Rough figures, taken from calculations and perturbed at random

With approximate HSE06, we obtain for In on Hf's site in HfO2 [Pca21] (remark: some electrons of In_Hf(-3) may be the host's own; the host may rearrange around In_Hf(-3)) a -1/-3 level below the conduction band minimum of 0.4 eV.